Estimates, from a fitted model

Columns: ML-estimated band gap [electronvolts]; ML-estimated characteristic Debye temperature [K]; ML-estimated highest phonon frequency [THz]; ML-estimated modulus of compression [GPa]
HfTe<sub>0.2</sub>S<sub>1.8</sub>: 1.1 224 10 38.6
K4Sn3PbI12: 1.5 119 3.9 14.2
LiNdO<sub>2</sub>: 5.1 416 17 108
LaCu0.388Fe0.012Te2: 0.47 208 5.2 54
CsHBr<sub>3</sub>: 3.6 99.7 41 8.6
Sr<sub>0.03</sub>Ca<sub>1.97</sub>CdP<sub>2</sub>: 2.0 342 9.0 55
CsSbTe<sub>1.94</sub>Se<sub>0.06</sub>: 0.50 126 5.4 16.4
RbBa2BBr2O3: 5.7 185 37 29.8
VMn2BiO6: 2.0 329 25 72
Tl<sub>0.92</sub>In<sub>0.9</sub>Ge<sub>0.08</sub>S<sub>2</sub>: 2.5 167 10 29.2
Li<sub>2</sub>Ga<sub>2</sub>GeSe<sub>6</sub>: 2.6 238 11 32.9
Rb<sub>3</sub>Sb<sub>1.91</sub>Bi<sub>0.09</sub>Cl<sub>9</sub>: 2.8 165 9.3 14.8
HfHo<sub>2</sub>Se<sub>0.05</sub>S<sub>4.95</sub>: 1.5 296 11 92
Ge3MnRb2Se8: 2.0 167 9.8 20.9
monoclinic Ca<sub>1.95</sub>Be<sub>0.05</sub>CdTeO<sub>6</sub> [P2<sub>1</sub>/c, #14]: 3.9 445 22 135
Cu<sub>3</sub>NdO<sub>4</sub>: 1.1 365 17 121
FeSnS: 0.37 351 10 84
CuAl0.57Ga0.43Te2: 1.6 230 9.4 52
CuIn<sub>0.9</sub>Al<sub>0.1</sub>Se<sub>2</sub>: 1.1 226 9.0 57
NdCa2O5: 4.4 456 22 111
orthorhombic Cs<sub>3</sub>Nb<sub>0.9</sub>Ta<sub>0.1</sub>Se<sub>4</sub> [Pnma, #62]: 2.6 119 9.4 14.7
RbBa2Nb3O10: 3.3 383 26 91
Pr<sub>2</sub>KCuSe<sub>4</sub>: 1.6 217 5.9 45.1
BaH<sub>4</sub>NIO<sub>5</sub>: 3.7 215 87 22.7